Properties predicted by machine learning for real and hypothetical materials (not simulated directly)

We ran ML-r²SCAN on the rhombohedral Dy₂Zr₁₂Si₅(213̄1) surface (#166) and found that its surface energy is 1.73 J/m2.
We ran ML-r²SCAN on the monoclinic Hf₃YGaSi(201) surface (#5) and found that its surface energy is 1.80 J/m2.
When the monoclinic Mn₃Rh₄Al(201̄) surface (#10) is calculated with ML-r²SCAN, the surface energy is 2.17 J/m2.
When the (130) surface of Hf3N4 (Cmcm) is calculated with ML-r²SCAN, the surface energy is 1.74 J/m2.
When the rhombohedral LaPd₂Sb(101̄10) surface (#166) is calculated with ML-r²SCAN, the surface energy is 0.91 J/m2.
We ran ML-r²SCAN on the trigonal Sc₂SiBSe(112̄1) surface (#162) and found that its surface energy is 1.01 J/m2.
When the (120) surface of Au6AlSi (Pmc21) is calculated with ML-LDA, the surface energy is 1.05 J/m2.
When the hexagonal TlZr₄Te₅(112̄0) surface (#187) is calculated with ML-r2SCAN+rVV10, the surface energy is 0.94 J/m2.
When the hexagonal Y₃GaN₂(101̄0) surface (#194) is calculated with ML-LDA, the surface energy is 1.23 J/m2.
When the cubic Hf₄Pd₂S(331) surface (#227) is calculated with ML-PBEsol, the surface energy is 1.89 J/m2.
We ran ML-r²SCAN on the tetragonal Bi₄Co(310) surface (#87) and found that its surface energy is 0.26 J/m2.
We ran ML-r²SCAN on the monoclinic MgZnCd₂Sn₂P₉(101) surface (#4) and found that its surface energy is 0.60 J/m2.
We ran ML-r²SCAN on the cubic Mo₃Sb(100) surface (#223) and found that its surface energy is 2.02 J/m2.
We ran ML-r²SCAN on the (321) surface of AlCo7 (Im-3m) and found that its surface energy is 2.53 J/m2.
When the tetragonal Th₃MnPO₅(203) surface (#129) is calculated with ML-r²SCAN, the surface energy is 1.17 J/m2.
When the monoclinic TiB₂O₅(102̄) surface (#14) is calculated with ML-r²SCAN, the surface energy is 0.63 J/m2.